Learned estimates of DFT results for possibly hypothetical materials:

Crystal  Symmetry  Theory  Rigidity modulus [GPa]
ScRhGa3Ge  I4/mmm  ML-r²SCAN  46.1
CsSrVSe4  P21/m  ML-r2SCAN+rVV10  9.3
Y4Cr2HgS5  P-1  ML-r²SCAN  35.8
calcium manganese oxide (CaMnO2)  #58  ML-r2SCAN+U  65
Ca-Ag compound Ca7Ag3  #186  ML-r²SCAN  8.5
zinc chromium indium oxide (Zn3Cr3In2O16)  #1  ML-r2SCAN+U  22.4
LaMgZn4Al4Ge4  P3m1  ML-r²SCAN  36.4
lutetium indium nitride (Lu2InN)  #194  ML-r²SCAN  69
Mg-Mn-In-Ga compound Mg6Mn10In3Ga5  #12  ML-r²SCAN  37.8
KLaP2Se6  P21/c  ML-r2SCAN+rVV10  12.4
Ce3AlTiS7  P63  ML-r²SCAN  32.9
lead tantalum oxide (PbTaO2)  #166  ML-r²SCAN  45.7